In place of calculations or measurements, all entries below give a machine-learned model's estimate of what the named method would yield. Some random noise has been added.

Within the ML-HSE approximation, the trapping energy (energy released when the neutral cluster binds one more neutral interstitial) for an extra titanium atom between lattice sites trapped by the dopant-decorated vacancy Se3V in diamond cubic Si takes the value 1.3 eV.
Applied to the Ge_Si substitutional defect at the interface between In and Si(110) (remark: an idealized interface), ML-r²SCAN gives the segregation energy (final minus initial energy as the dopant leaves the semiconductor interior for the best interface site) as -0.2 eV.
In the ML-HSE description of Ta on Ge's site next to Te on Ge's site in diamond-cubic Ge (Fd-3m), the binding energy (positive if they attract) (between neutral defects) is 1.2 eV.
Estimated relaxed work of adhesion for the TiN(001)/VB(101) stack with chlorine at a dose of 1.2e15 cm^-2 between the layers (remark: not checked against measurements) (ML-r²SCAN): 0.8 J m-2.
With ML-HSE, the pairing energy for neutral defects (energy cost of separating the pair) for an iron–arsenic defect pair (Fe<sub>i</sub>–As<sub>Sb</sub>) in GaSb-I is 0.6 eV.
Turning to boron substituting for Si at the FeB4 (relaxed from COD 1512396)/SiGe(100) interface (remark: an idealized interface), the ML-r²SCAN interfacial dopant segregation energy amounts to -0.8 eV.
Q: What is the ML-r²SCAN+rVV10 relaxed work of adhesion for the Co(0001)-on-baddeleyite-type ZrO2(001) interface carrying 2.5 atoms of boron per square nanometre (remark: this method failed a lab check: a work of adhesion's change between two substrates)? A: 1.7 J m-2.
For reference, the ML-r²SCAN interface segregation energy for an interface between Re and Si(100) containing the carbon interstitial (remark: an idealized interface) is -3.4 eV.
Method: ML-r²SCAN; property: relaxed separation energy per unit area; structure: a film of Fe(110) on Sn-terminated Zr2SnC(0001) with 7.3e14 atoms/cm² of nitrogen at the interface (remark: not checked against measurements); value: 1.06 J m-2.
Here the vacancy-dopant cluster binding energy (amount by which the neutral cluster lies below all its isolated neutral parts) for a single Be2BV defect in Si is given by ML-HSE as about 3.7 eV.
According to ML-HSE, the binding energy of the complex (positive means attraction) for neutral pair from neutral constituents for Cl on S's site next to Li on W's site in 2H-WS2 (P63/mmc) equals about 2.1 eV.
ML-HSE association energy (> 0 is attractive) for neutral defects for the (Nb_Si + Liᵢ) complex in zincblende SiGe (ordered alloy): 0.66 eV.
Q: What is the ML-HSE complex binding energy (neutral pair from neutral constituents, positive = bound) for the B–Sr complex (B_{i}–Sr_{Si}) in diamond cubic Si? A: about 3.6 eV.
With the ML-r²SCAN functional, the impurity-modified work of separation for β-gallia-type Ga2O3(010) covered first with 6.5e14 atoms/cm² of nitrogen and then with Ni(001) (remark: not checked against measurements) works out to 1.0 J m-2.
